{"compound": "crystalline TaZr on amorphous Al2O3 with 4.5 O/nm² between them", "method": "ML-r2SCAN meta-GGA", "remark": "a learned potential made the glass; this method failed a lab check", "effective work function (EWF) [eV]": 3.7}